# Output of a DFT surrogate for possibly hypothetical materials (not first-principles results)

ML-HSE06+SOC predicts that In0.375Al0.3125Ga0.3125Sb/InAs on In0.5Ga0.5Sb(001) (remark: this method failed a lab check) has a conduction band offset E_c(InAs) − E_c(In₀.₃₇₅Al₀.₃₁₂₅Ga₀.₃₁₂₅Sb) of -1.03 eV.

ML-HSE06+SOC gives In0.4375Ga0.5625P/In0.9375Ga0.0625As0.5Sb0.5 on In0.625Ga0.375Sb(001) (remark: this method failed a lab check) a conduction band offset E_c(In₀.₉₃₇₅Ga₀.₀₆₂₅As₀.₅Sb₀.₅) − E_c(In₀.₄₃₇₅Ga₀.₅₆₂₅P) of -0.03 eV.

ML-HSE06+SOC predicts that the InSb₀.₁₈₇₅As₀.₈₁₂₅/In₀.₈₁₂₅Al₀.₁₈₇₅As₀.₆₈₇₅Sb₀.₃₁₂₅ interface, coherently strained to (001)-oriented In₀.₂₅Ga₀.₇₅Sb (remark: this method failed a lab check) has a conduction band offset E_c(In₀.₈₁₂₅Al₀.₁₈₇₅As₀.₆₈₇₅Sb₀.₃₁₂₅) − E_c(InAs₀.₈₁₂₅Sb₀.₁₈₇₅) of 0.30 eV.

ML-HSE06+SOC gives the Ga₀.₅In₀.₅As/MgSe₀.₅₆₂₅S₀.₄₃₇₅ interface, coherently strained to (001)-oriented InP (remark: this method failed a lab check) a conduction band offset E_c(MgS₀.₄₃₇₅Se₀.₅₆₂₅) − E_c(In₀.₅Ga₀.₅As) of 1.08 eV.

ML-HSE06+SOC predicts that GaP0.9375Sb0.0625/In0.4375Ga0.5625P on GaAs0.3125P0.6875(001) (remark: this method failed a lab check) has a conduction band offset E_c(In₀.₄₃₇₅Ga₀.₅₆₂₅P) − E_c(GaP₀.₉₃₇₅Sb₀.₀₆₂₅) of 0.01 eV.

ML-HSE06+SOC gives GaAs/AlP0.375Sb0.625 on InAs(110) (remark: this method failed a lab check) a conduction band offset E_c(AlP₀.₃₇₅Sb₀.₆₂₅) − E_c(GaAs) of 1.03 eV.

ML-HSE06+SOC predicts that the Ge/InP interface, coherently strained to (110)-oriented InP (remark: this method failed a lab check) has a conduction band offset E_c(InP) − E_c(Ge) of 0.36 eV.

ML-HSE06+SOC gives In0.9375Al0.0625As0.75P0.25/In0.5Al0.5As on InP(001) (remark: this method failed a lab check) a conduction band offset E_c(In₀.₅Al₀.₅As) − E_c(In₀.₉₃₇₅Al₀.₀₆₂₅As₀.₇₅P₀.₂₅) of 0.50 eV.